These calculated values have been blurred a little, so none is exact.

Approximate r2SCAN+rVV10 with HSE06 band edges puts the band offset VBM(ZrSiO4) − VBM(Bi2O2Te) for zirconium silicate (100) on bismuth oxytelluride (101) at about -3.47 eV.
The binding energy Eb for neutral defects (energy released on pairing) that approximate hybrid DFT (HSE06) assigns to S incorporated on the O sublattice neighboring Mg incorporated on the Ga sublattice (S(O)–Mg(Ga)) in beta-gallium sesquioxide (C2/m) is about 1.02 eV.
According to approximate HSE06+SOC, the segregation energy ΔE_seg vs. bulk for silicon contacted by amorphous Zr0.50Si0.50 (sample 1) with As in place of Si at site 1 of plane 4 (4 neighboring Si atoms) equals about -0.6 eV.
Density functional theory with approximate hybrid DFT (HSE06) puts the E_CBM - E(+1/0) for F incorporated on the O sublattice (F(O)) in HfZrO4 (hafnium zirconate) (Pc, ordered alloy) at 0.14 eV.
We report the approximate DFT (r2SCAN) upper bound on the 3D migration barrier for interstitial Ar diffusion in orthorhombic yttrium(III) fluoride (neutral charge state) (remark: In r2SCAN another form that isn't compact lies up to 0.2 eV below the one that the barrier counts from) as 0.93 eV.
Using approximate DFT (r2SCAN), we find that the Gibbs energy of GB segregation for aluminum containing dissolved magnesium at 850 kelvin is -0.3 eV.
Our approximate hybrid DFT (HSE06) estimate of the ΔE (interface interstitial minus main interface site) for the copper interstitial at the interface between Al0.25Ga0.75N and the GaN(0001) substrate (2.85·10¹⁴ at./cm²) is 0.0 eV.
Approximate hybrid DFT (HSE06) highest transition-state energy among solute hops for diffusion of the S(O)-Va(O) complex in bixbyite yttrium sesquioxide (neutral charge state) (remark: At the highest saddle the closed shell isn't the lowest electronic state): about 1.94 eV.
